Machine-learning estimates, not calculations

{"compound": "SiC", "space_group": "F-43m", "system": "N migration by the vacancy mechanism, 3C, on Si's site, paired with a vacancy of Si, charge 0", "method": "ML-predicted r2SCAN", "migration barrier [eV]": 6.18}
{"compound": "wurtzite zinc oxide", "system": "platinum hopping between interstitial positions, +2 charge state", "method": "ML-predicted r2SCAN", "migration barrier [eV]": 1.16}